Te3Sb in Pmmn, #59, one tellurium and one antimony atom with their lattice sites swapped, charge: 0
functional: ML-DFT (r2SCAN)
antisite pair formation energy (nearby sites): 0.2 eV

Lu2TaNbO2N4 in Pmn21, #31, (010) face
functional: ML-DFT (r2SCAN)
valence band maximum below the vacuum level: 5.8 eV